1. GeP [P63mc]: ML-r2SCAN+rVV10 (remark: without LO-TO splitting) highest optical phonon frequency at Γ 395 cm-1